Wherever a method is named below, the value is a machine-learned estimate of what it would give, not a calculation or measurement. Some random noise has been added.

In the case of boron substituting for Ge placed at the AuCu (relaxed from COD 9004223)-on-Ge(110) interface (remark: an idealized interface), the solute segregation energy (energy with the dopant at its preferred interface site less that with it in the semiconductor) from ML-estimated r²SCAN is -0.1 eV.
ML-estimated r²SCAN interface segregation energy (lowest-energy interface site minus semiconductor bulk site) for the N_i defect at the interface of LaSe on SiGe(001) (remark: an idealized interface): about -2.12 eV.
The ML-estimated r²SCAN value of the segregation energy per atom (most stable interface position minus a position inside the semiconductor) for an interstitial niobium atom at the interface between In and Si(110) (remark: an idealized interface) is -1.56 eV.
We report the ML-estimated r²SCAN segregation energy per dopant atom for the Ir/Si(001) heterointerface hosting a substitutional gallium atom (remark: an idealized interface) as -0.78 eV.
Checked the ML-estimated r²SCAN segregation energy (minimum dopant energy over interface sites minus its energy within the semiconductor) for the H_i defect where Eu meets SiGe(001) (remark: an idealized interface) and got -2.88 eV.
Applied to a single hydrogen interstitial at the Ge(001) face beneath a layer of a-TiO2 (remark: an idealized interface; a learned potential made the glass), ML-estimated r²SCAN gives the interfacial segregation energy (energy at the preferred interface site, taking the semiconductor interior as zero) as -2.4 eV.
As for the phosphorus-on-Si substitution at the interface of VGe2 on Si(001) (remark: an idealized interface), the segregation energy (minimum dopant energy over interface sites minus its energy within the semiconductor) with ML-estimated r²SCAN comes out at -1.2 eV.
Question: For an interface between TiGe2 and Si(111) containing substitutional antimony on the Si site (remark: an idealized interface), what is the solute segregation energy (energy with the dopant at its preferred interface site less that with it in the semiconductor) in ML-estimated r²SCAN? Answer: -0.5 eV.
The predicted interfacial segregation energy (energy at the preferred interface site, taking the semiconductor interior as zero) for an interstitial manganese atom sitting between the Hf5Si3 film and the SiGe(110) surface (remark: an idealized interface), using ML-estimated r²SCAN, is -2.64 eV.
The best-site segregation energy that ML-estimated r²SCAN assigns to a single platinum interstitial at the interface of alpha-FeSi2 (tetragonal) on SiGe(001) (remark: an idealized interface) is -2.04 eV.
For the aluminum interstitial where Ru meets Ge(001) (remark: an idealized interface), we find the ML-estimated r²SCAN dopant segregation energy (best interface site relative to the semiconductor interior, negative if the interface is preferred) to be about -2.22 eV.
Checked the ML-estimated r²SCAN bulk-to-interface segregation energy for the indium-on-Si substitution located at the Si(110)/VN boundary (remark: an idealized interface) and got -1.2 eV.
For the Se_Si substitutional defect at the Hf2Cu/Si(001) interface (remark: an idealized interface), the best-site segregation energy (interface minus semiconductor interior) expected from ML-estimated r²SCAN is about -3.26 eV.
Q: What is the ML-estimated r²SCAN dopant segregation energy (positive if the dopant prefers the semiconductor interior to every interface site) for a single selenium atom replacing Si at the boundary between Si(001) and a film of Hf3Si2 (remark: an idealized interface)? A: -2.0 eV.
Method: ML-estimated r²SCAN; property: bulk-to-interface segregation energy; structure: a-PrYO3 on Ge(001) with an extra fluorine atom between lattice sites at the interface (remark: an idealized interface; a learned potential made the glass); value: about -3.1 eV.
